Machine-learning estimates, not calculations

With ML-predicted r²SCAN+rVV10, we obtain for cubic FeCo (110)/rhombohedral InBO3 (10-14) (remark: this method failed a lab check: work of separation) a work of separation (WoS) of 1.5 J m-2.

Calculations on NiAl (110) on CaO (001) with ML-predicted r²SCAN+rVV10 (remark: this method failed a lab check: a work of adhesion's change between two substrates) yield an interfacial cleavage energy of 1 J m-2.